ML-HSE06 predicts that the (001) surface of C7H7NO in P21/c (from the bulk band edges) has a valence band maximum below the vacuum level of 5.98 eV.

ML-HSE06 predicts that Ba₂ZnHf₂OS₆ (110) in P-42₁m (from the bulk band edges) has a valence band maximum below the vacuum level of 6.15 eV.